Q: What does ML-r2SCAN with HSE06 band edges give for Zr_Y in Bi1 O3 Y1 (#62) (defect formation energy minimized over growth conditions) (remark: further charges may be stable)?
A: The formation energy ΔEf with the Fermi level at the center of the bandgap is 0.82 eV.

Task: estimate the ML-HSE06 + SOC result for MgS0.1875Te0.8125/Zn0.25Cd0.5625Mg0.1875Te on Zn0.125Cd0.875Te(001) (remark: this method failed a lab check).
Answer: band offset CBM(second layer) − CBM(first layer) -0.53 eV

Task: estimate the ML-DFT-r2SCAN result for Ge1 Ru2 Si1 Y2 (#129).
Answer: shear modulus G 65 GPa

Task: estimate the ML-DFT-r2SCAN result for a B4 C3 Hf2 Sc3(10-14) slab (#156).
Answer: surface energy 2.29 J/m²

Task: estimate the ML-r2SCAN+rVV10 result for the interchange of one Se atom and one Po atom in Po2 Se1 (#194) (charge: 0).
Answer: E_f (close antisite pair) 0.36 eV

Q: What does ML-G0W0 with spin-orbit coupling give for C13H10BrN3O3 (#2)?
A: The estimated VBM–CBM gap is 4.15 eV.

Task: estimate the ML-DFT-r2SCAN result for Ru2 Sc5 Sn1 (#140).
Answer: intraband plasma frequency 2.27 eV

Task: estimate the ML-r2SCAN with HSE06's shift result for glassy Ge0.18Si0.35Se0.21S0.26 (remark: a learned potential made the glass; this method failed a lab check).
Answer: estimated optical gap E_opt from Tauc extrapolation 1.54 eV

Task: estimate the ML-DFT-PBEsol result for C2 Cr1 Ga2 Mg1 Ta1 Ti1 (#164).
Answer: resistivity ρ at 300 K 42.8 micro-ohm cm

Q: What does ML-DFT-r2SCAN give for glassy silicon aluminum yttrium oxynitride (Al/(Si+Al+Y) = 0.34, Y/(Si+Al+Y) = 0.04, N/(N+O) = 0.08) (remark: a learned potential made the glass)?
A: The formation energy is -2.83 eV per atom.

Q: What does ML-DFT-r2SCAN give for the (011) surface of Fe8Co3Pd (Pmm2)?
A: The surface energy is 2.44 J/m².

Task: estimate the ML-DFT-r2SCAN result for Ba1 La2 Mg9 (#166).
Answer: incompressibility 32.8 GPa

Task: estimate the ML-r2SCAN+rVV10 with HSE06 band edges result for Si_Ga in silver gallium diselenide (AgGaSe2) (#122) (remark: further charges may be stable).
Answer: (+/0) donor level above the valence band 1.41 eV

Task: estimate the ML-r2SCAN with HSE06 band edges result for Re2P on AlN(10-10) (remark: this method failed a lab check).
Answer: φBn 2.30 eV

Q: What does ML-r2SCAN+U give for Bi3 Fe4 O24 Sb1 Sr4 (#149)?
A: The estimated VBM–CBM gap is 0.86 eV.

Task: estimate the ML-HSE06 + SOC result for the In0.375Ga0.625As0.5625Sb0.4375/InAlAs (In fraction 0.625) heterojunction grown on InP(001) (remark: this method failed a lab check).
Answer: band offset VBM(first layer) − VBM(second layer) 0.66 eV

Q: What does ML-DFT-r2SCAN give for Ba13Zn9Cu3Pt (P2/m)?
A: The orientation-averaged linear expansion coefficient α(300 K) is 19.3 ppm/K.

Q: What does ML-r2SCAN+rVV10 with HSE06 band edges give for Fm-3m TiC(100) on I41/amd NbBO4(110) (remark: this method failed a lab check)?
A: The φBn is 0.65 eV.

Task: estimate the ML-HSE06, on the structure from r2SCAN result for Mo1 N3 Y1 (#15).
Answer: HSE06 electronic dielectric constant 6.46

Q: What does ML-HSE06 + SOC give for Zn0.4375Cd0.5625Se/MgS0.625Te0.375 on ZnTe(110) (remark: this method failed a lab check)?
A: The band offset CBM(second layer) − CBM(first layer) is 1.14 eV.

Q: What does ML-r2SCAN+rVV10 give for glassy Zr0.49Al0.31Hf0.2O1.85 (remark: a learned potential made the glass)?
A: The formation energy is -3.55 eV per atom.

Q: What does ML-r2SCAN+rVV10 give for the Sc(0001)–single-layer MoSSe (S side down) interface?
A: The unrelaxed interfacial cleavage energy is 3.03 J/m².

Q: What does ML-DFT-r2SCAN give for Cs1 Dy2 O15 Rh1 S2 Zr2 (#2)?
A: The electron band mass is 4.3 mₑ.

Q: What does ML-r2SCAN+rVV10 give for amorphous As48Zr35Ga17 oxide (remark: a learned potential made the glass)?
A: The elastic modulus is 76 GPa.

Task: estimate the ML-r2SCAN+U result for As2 K1 Mn1 Na1 O6 (#4).
Answer: incompressibility 37.5 GPa

Task: estimate the ML-r2SCAN+D3 result for glassy Ge0.31Sb0.16Te0.21Se0.32 (remark: a learned potential made the glass).
Answer: estimated band gap excluding tail states 1.19 eV

Q: What does ML-DFT-r2SCAN give for CsBeH3 (Pm-3m)?
A: The mh* is 0.98 mₑ.

Q: What does ML-r2SCAN+U give for Co3 Mn3 Nb2 O16 (#15)?
A: The estimated VBM–CBM gap is 1.46 eV.

Task: estimate the ML-r2SCAN+U and HSE06 result for Br1 Cl2 F6 V3 (#12).
Answer: optical permittivity ε_opt 3.09

Task: estimate the ML-r2SCANh result for SrTa6O16 (Amm2).
Answer: optical permittivity ε_opt 4.81

Q: What does ML-DFT-r2SCAN give for Li6 Te4 Zn1 (#2)?
A: The electron band mass is 0.54 mₑ.

Q: What does ML-DFT-PBEsol give for Ag2 Al7 Ca1 Sr2 (#166)?
A: The shear modulus G is 41.4 GPa.